Rough figures, taken from calculations and perturbed at random

[approximate HSE06] 4H-SiC, nearest-neighbour configuration of a vacancy left by a missing Si atom and the F-on-C substitution: thermodynamic charge transition level (-2/-3) from the valence band = 3.17 eV